ML estimates for possibly hypothetical materials

ZrN on InAlAs2(110) by ML-r2SCAN => interfacial energy 1.5 J m⁻²
TiCu/AlGaN$_{2}$(000$\bar{1}$) by ML-r2SCAN => interfacial energy -0.6 J m⁻²
Cu$_{2}$As/ZnTe(110) by ML-r2SCAN => interfacial energy 0.5 J m⁻²
ErAs/InAlAs$_{2}$(001) by ML-r2SCAN => interfacial energy 0.8 J m⁻²
NiB/6H-SiC(000$\bar{1}$) by ML-r2SCAN => interfacial energy 1.5 J m⁻²
YRh/4H-SiC(0001) by ML-r2SCAN => interfacial energy 1.3 J m⁻²
RhPb/Ga$_{2}$AsSb(001) by ML-r2SCAN => interfacial energy 0.3 J m⁻²
Er$_{5}$Ga$_{3}$/BeTe(001) by ML-r2SCAN => interfacial energy -0.7 J m⁻²
MgRh/ZnSe(001) by ML-r2SCAN => interfacial energy 0.1 J m⁻²
Pd/6H-SiC(000$\bar{1}$) by ML-r2SCAN => interfacial energy -0.7 J m⁻²
HfMo$_{2}$/AlSb(110) by ML-r2SCAN => interfacial energy 0.7 J m⁻²
YRh$_{2}$/InP(100) by ML-r2SCAN => interfacial energy -0.3 J m⁻²